{"formula": "CsNbBr3Cl3", "sg": "R3m", "xc": "ML-r2SCAN+rVV10", "electron density-of-states effective mass [m₀]": 4.8}
{"formula": "MnFeCs2F6", "sg": "P4/mmm", "xc": "ML-r2SCAN", "electron density-of-states effective mass [m₀]": 8.6}